# Properties predicted by machine learning for materials that may not exist

* CaZr6Sc7Al2 [Pnma]: ML-r2SCAN product of resistivity and electron mean free path along the least favourable axis 56 ×10⁻¹⁶ Ω m²
* La<sub>5</sub>Ta<sub>5</sub>Re<sub>2</sub>Au<sub>8</sub> [Cm]: ML-r²SCAN+rVV10 product of resistivity and electron mean free path along the least favourable axis 54 ×10⁻¹⁶ Ω m²